NbZr₁₁O₂₄ (space group Pmm2) | ML-r²SCAN+U and HSE06 | electronic contribution to the dielectric constant 4.9
WNiTiSc₂O₉ (space group R3) | ML-r²SCANh | electronic contribution to the dielectric constant 5.0